crystal	method	electron barrier [eV]
Au (111)/ZnF$_{2}$ (110)	ML-r2SCAN+rVV10 with HSE06 band edges	1.50